# room-temperature ML-estimated energy gap for Ba2Ti2Mo4Rh2O21
value = '1.80 eV'
# room-temperature ML-estimated energy gap for BiCr3(LaO3)4
value = '2.62 eV'
# room-temperature ML-estimated energy gap for Cs0.95K0.05SbS2
value = '2.55 eV'
# room-temperature ML-estimated energy gap for Cs2NaBiBr5.6I0.4
value = '2.83 eV'
# room-temperature ML-estimated energy gap for CaCoSeF
value = '1.89 eV'
# room-temperature ML-estimated energy gap for K2ZnAs(SBr)S3
value = '3.27 eV'
# room-temperature ML-estimated energy gap for RbHgAs
value = '0.25 eV'
# room-temperature ML-estimated energy gap for K6Ti2S1.8Se4.2O
value = '2.24 eV'
# room-temperature ML-estimated energy gap for Zn2Sc0.95Fe0.05SbO6
value = '2.97 eV'
# room-temperature ML-estimated energy gap for FeC3(BO3)4
value = '3.77 eV'
# room-temperature ML-estimated energy gap for KLaSiSe4
value = '2.86 eV'
# room-temperature ML-estimated energy gap for TlFeCu3I6O21
value = '2.29 eV'